{"compound": "Fr4PbO3", "space_group": "P21", "method": "ML-r²SCAN+rVV10", "predicted gap slope with log volume [eV]": -1.79}
{"compound": "BaMo2O4(AsO4)2", "space_group": "P-1", "method": "ML-r2SCAN", "predicted gap slope with log volume [eV]": -1.03}
{"compound": "LaP3O9", "space_group": "C2221", "method": "ML-r2SCAN", "predicted gap slope with log volume [eV]": -6.23}
{"compound": "SrZnO2", "space_group": "P3121", "method": "ML-r2SCAN", "predicted gap slope with log volume [eV]": -3.50}